Estimates for ideal, clean interfaces

* P4/mmm TiAl(001) on Cmcm NiB(111): ML-r2SCAN+rVV10 W<sub>sep</sub> 4.9 J/m²
* Pt<sub>3</sub>Si (10-1)/LaRu<sub>2</sub> (100) stack: ML-r2SCAN+rVV10 W<sub>sep</sub> 3.7 J/m²